Within ML-r²SCAN, Co₅Zn₆ [Immm, No. 71] is found to have a Poisson ratio of 0.315.
Within ML-r2SCAN+U, BaTaV2O8 [P-3m1] is found to have a Poisson ratio of 0.326.
Within ML-r²SCAN, MnCr₂B₆ [Immm, No. 71] is found to have a Poisson ratio of 0.166.
Hf2Sc6PtN5 [I4/mmm] was studied in ML-r²SCAN, where its Poisson ratio equals 0.237.
Within ML-r²SCAN, Sr3Ni4Cu2 [C2/m] is found to have a Poisson ratio of 0.302.
BaAs₂O₆ [Cmme, No. 67] was studied in ML-r²SCAN, where its Poisson ratio equals 0.278.
Within ML-r²SCAN, Ru₄Mo₃Cr [P4/mmm, No. 123] is found to have a Poisson ratio of 0.313.
Within ML-r²SCAN, Sr₂ZrNi₈Au [P2/m, No. 10] is found to have a Poisson ratio of 0.310.
Within ML-r²SCAN, BeCoSb [P4/nmm, No. 129] is found to have a Poisson ratio of 0.266.
Ca₂SiO₄ (C2S) [P1̄, No. 2] was studied in ML-r²SCAN, where its Poisson ratio equals 0.290.
Within ML-r²SCAN, Ag₃Zn [Cmcm, No. 63] is found to have a Poisson ratio of 0.365.
Within ML-r²SCAN, CaIn2P2 [P3221] is found to have a Poisson ratio of 0.240.